Rough figures, taken from calculations and perturbed at random.

The short answer is that the approximate r2SCAN ΔE_seg (deepest site) for Zn dissolved in Ta at 800 K is -1.08 eV.
The value we adopt for the approximate r2SCAN ΔE_seg (deepest site) of Ga dissolved in Ag at 900 K is about -0.2 eV.
The entry for Au dissolved in Al at 750 K records the approximate r2SCAN ΔE_seg (deepest site) as -0.32 eV.
For a system consisting of Sb dissolved in Au at 600 K, the approximate r2SCAN ΔE_seg (deepest site) is about -0.9 eV.
Here the ΔE_seg (deepest site) for Ir dissolved in Ti at 550 K is given by approximate r2SCAN as about -0.8 eV.
We consider K in Mo at 400 K, for which the approximate r2SCAN ΔE_seg (deepest site) is about -2.69 eV.
Estimated ΔE_seg (deepest site) for Mn dissolved in Au at 750 K (approximate r2SCAN): -0.17 eV.
For Ag dissolved in Co at 900 K, the approximate r2SCAN ΔE_seg (deepest site) is -1.23 eV.
For the ΔE_seg (deepest site) of Sc dissolved in Pt at 500 K, approximate r2SCAN yields -0.17 eV.
Property: ΔE_seg (deepest site); system: Tl in Rh at 500 K; approximate r2SCAN value: -1.2 eV.
This section concerns F in Ta at 750 K, whose ΔE_seg (deepest site) in approximate r2SCAN is -1.5 eV.
Turning to S in Au at 600 K, the approximate r2SCAN ΔE_seg (deepest site) amounts to about -0.9 eV.
As for Nb dissolved in Ti at 600 K, the ΔE_seg (deepest site) with approximate r2SCAN comes out at -0.57 eV.
The approximate r2SCAN data give the ΔE_seg (deepest site) for Si dissolved in Ti at 400 K as about -0.1 eV.
The approximate r2SCAN prediction for the ΔE_seg (deepest site) of Ru in Ta at 700 K is about -0.26 eV.
In the case of Pb in Au at 650 K, the ΔE_seg (deepest site) from approximate r2SCAN is about -0.7 eV.
With the approximate r2SCAN functional, the ΔE_seg (deepest site) for Sn in Rh at 400 K works out to -0.72 eV.
Approximate r2SCAN ΔE_seg (deepest site) for Cl dissolved in Ir at 550 K: -2.31 eV.
